Calculated results with some random noise added

crystal  symmetry  case  functional  remark  result
Co  P63/mmc  C migration by the interstitial mechanism, hcp  approximate r²SCAN  -  migration energy in the (0 0 1) plane 1.34 eV
monoclinic HfO2  P21/c  Ba on Hf's site next to interstitial F  approximate HSE06  Ba_Hf–F_i can rearrange into a lower defect; the host may rearrange around Ba_Hf(0); the host may rearrange around F_i(0); F_i can rearrange into a lower defect  complex binding energy (neutral defects, > 0 is attractive) 1.1 eV
3C-SiC  F-43m  B on Si's site next to B on Si's site  approximate HSE06  -  complex binding energy (B<sub>Si</sub><sup>-</sup> + B<sub>Si</sub><sup>-</sup> -> (B<sub>Si</sub>-B<sub>Si</sub>)<sup>2-</sup>, > 0 is attractive) -0.21 eV
quartz (silica)  P3<sub>2</sub>21, no. 154  (F<sub>i</sub> + Al<sub>Si</sub>) complex  approximate HSE06  Al_Si–F_i can rearrange into a lower defect  double acceptor level (2-/-) below E<sub>c</sub> 4.2 eV
zinc selenide  -  interstitial beryllium (Be<sub>i</sub>) diffusion, charge state +2  approximate r²SCAN  -  energy barrier for three-dimensional migration 1.29 eV
gallium nitride  -  (In<sub>Ga</sub> + C<sub>Ga</sub>) complex  approximate HSE06  -  donor level (0/+) above E<sub>v</sub> 3.09 eV
hafnon (hafnium silicate)  -  (Ti<sub>Hf</sub> + F<sub>O</sub>) complex  approximate HSE06  -  complex binding energy (F<sub>O</sub><sup>+</sup> + Ti<sub>Hf</sub><sup>-</sup> -> (F<sub>O</sub>-Ti<sub>Hf</sub>)<sup>0</sup>, > 0 is attractive) 0.79 eV
cubic diamond (carbon)  -  (Si<sub>C</sub> + Be<sub>C</sub>) complex  approximate HSE06  -  double acceptor level (2-/-) above E<sub>v</sub> 4.48 eV
BN  F-43m  C on B's site next to C on B's site  approximate HSE06  some electrons of C_B–C_B(-4) may be the host's own; C_B–C_B(-4) may not be converged  transition level (4-/0) above E<sub>v</sub> 5.57 eV
HfZrO4  Pc  Al on Hf's site next to Y on Hf's site, an ordered alloy  approximate HSE06  -  complex binding energy (Al<sub>Hf</sub><sup>-</sup> + Y<sub>Hf</sub><sup>-</sup> -> (Al<sub>Hf</sub>-Y<sub>Hf</sub>)<sup>2-</sup>, > 0 is attractive) -0.1 eV
cadmium telluride  -  (V<sub>Cd</sub> + I<sub>Te</sub>) complex  approximate HSE06  -  complex binding energy (neutral defects, > 0 is attractive) 1.75 eV
beta-Si3N4  P63/m  vacancy of Si next to interstitial O  approximate HSE06  v_Si–O_i(-1) can rearrange into a lower defect; v_Si–O_i(-2) can rearrange into a lower defect; v_Si–O_i can rearrange into a lower defect  double acceptor level (2-/-) below E<sub>c</sub> 2.87 eV
cubic scandium oxide  -  (H<sub>i</sub> + N<sub>O</sub>) complex  approximate HSE06  -  complex binding energy (neutral defects, > 0 is attractive) 4.63 eV
2H-tungsten disulfide  -  (V<sub>S</sub> + Mo<sub>W</sub>) complex  approximate HSE06  -  complex binding energy (Fermi energy at the valence band edge, > 0 is attractive) -0.18 eV
corundum (alumina)  -  (O<sub>i</sub> + Ge<sub>Al</sub>) complex  approximate HSE06  -  transition level (-/+) above E<sub>v</sub> 3.8 eV
monoclinic gallium oxide  -  (S<sub>O</sub> + Be<sub>Ga</sub>) complex  approximate HSE06  -  transition level (+/3+) above E<sub>v</sub> 1.63 eV
cubic indium oxide  -  (Sn<sub>In</sub> + C<sub>O</sub>) complex  approximate HSE06  C_O–Sn_In(+5) may not be converged; C_O(+6) may not be converged  complex binding energy (Fermi energy at mid-gap, > 0 is attractive) -0.93 eV
silicon  -  (F<sub>i</sub> + Ge<sub>Si</sub>) complex  approximate HSE06  -  transition level (-/+) above E<sub>v</sub> 0.88 eV
WSe2  P63/mmc  La migration by the interstitial mechanism, bulk 2H, charge +3  approximate r²SCAN  r2SCAN's barrier changed by -0.38 eV from the smaller supercell to the larger, so it may not be converged in the cell's size  migration energy in the (0 0 1) plane 1.76 eV
magnesium oxide  -  (Na<sub>Mg</sub> + N<sub>O</sub>) complex  approximate HSE06  N_O–Na_Mg(+4) may not be converged  transition level (3+/4+) above E<sub>v</sub> -0.01 eV
wurtzite BeO  P63mc  F on O's site next to F on O's site  approximate HSE06  F_O–F_O(-3) may not be converged; F_O–F_O(-4) may not be converged; the host may rearrange around F_O–F_O(-4)  transition level (4-/3-) below E<sub>c</sub> 1.49 eV
rhombohedral LaAlO3  R-3c  Ca on La's site next to Hf on Al's site  approximate HSE06  -  donor level (0/+) above E<sub>v</sub> 0.04 eV
monoclinic zirconia  -  (Sr<sub>Zr</sub> + La<sub>Zr</sub>) complex  approximate HSE06  the host may rearrange around La_Zr–Sr_Zr(-1); the host may rearrange around Sr_Zr(0)  complex binding energy (La<sub>Zr</sub><sup>-</sup> + Sr<sub>Zr</sub><sup>0</sup> -> (La<sub>Zr</sub>-Sr<sub>Zr</sub>)<sup>-</sup>, > 0 is attractive) 0.74 eV
rutile tin dioxide  -  interstitial helium (He<sub>i</sub>) diffusion, charge state 0  approximate HSE06  -  migration barrier E<sub>m</sub> in the [0 0 1] direction 0.31 eV
wurtzite AlN  P63mc  C on N's site next to Ga on Al's site  approximate HSE06  -  complex binding energy (Fermi energy at mid-gap, > 0 is attractive) 0.6 eV
zircon-type ZrSiO<sub>4</sub>  -  interstitial titanium (Ti<sub>i</sub>) diffusion, charge state +4  approximate r²SCAN  In r2SCAN a form with the displaced host atom further from the guest, or the host further rearranged, lies up to 0.6 eV below the lowest compact form  migration barrier E<sub>m</sub> in the [0 0 1] direction 0.48 eV
cubic yttrium oxide  -  (V<sub>Y</sub> + N<sub>O</sub>) complex  approximate HSE06  -  transition level (3-/0) above E<sub>v</sub> 3.33 eV
zinc-blende Si<sub>0.5</sub>Ge<sub>0.5</sub>  -  (V<sub>Si</sub> + C<sub>Si</sub>) complex, alloy with ordered site occupancy  approximate HSE06  C_Si–v_Si can rearrange into a lower defect; C_Si(0) can rearrange into a lower defect  complex binding energy (C<sub>Si</sub><sup>0</sup> + V<sub>Si</sub><sup>-</sup> -> (C<sub>Si</sub>-V<sub>Si</sub>)<sup>-</sup>, > 0 is attractive) 0.2 eV
Cu2O  Pn-3m  vacancy of O next to interstitial H  approximate HSE06  the host may rearrange around H_i(-1)  complex binding energy (V<sub>O</sub><sup>0</sup> + H<sub>i</sub><sup>-</sup> -> (V<sub>O</sub>-H<sub>i</sub>)<sup>-</sup>, > 0 is attractive) 0.49 eV